Q: What does ML-r2SCAN meta-GGA give for Ir2In3Zn4 (space group C2/m)?
A: The formation energy is -0.18 eV per atom.

Q: What does ML-r2SCAN+rVV10 give for Ce$_4$Zr$_2$Si$_3$O$_{18}$ (space group P$\bar{3}$m1)?
A: The formation energy is -3.49 eV per atom.

Q: What does ML-r2SCAN meta-GGA give for O$_4$CaBi$_2$ (space group C2/m)?
A: The formation energy is -1.86 eV per atom.

Task: estimate the ML-HSE06 hybrid DFT result for CeSnO$_4$ (space group I4$_1$/a).
Answer: formation energy -2.49 eV per atom